Calculated results with some random noise added

crystal; space group; system; method; remark; result
alpha-quartz SiO2; P3221; nearest-neighbour pair of the C_Si substitutional defect and an interstitial O atom; approximate HSE06; C_Si–O_i(-2) is lower with its parts further apart; binding energy (positive if they attract) (C_Si(0) + O_i(-2) → C_Si–O_i(-2)) 0.06 eV
α-Al2O3; -; Y substituting for Al immediately neighbouring the H_i defect; approximate HSE06; -; binding energy (attraction positive) for Y_Al(0) + H_i(+1) → Y_Al–H_i(+1) 0.17 eV
4H-SiC; -; Ga on Si's site next to S on C's site; approximate HSE06; at or just beyond a band edge in HSE06; thermodynamic 0/-1 level above the valence band 3.05 eV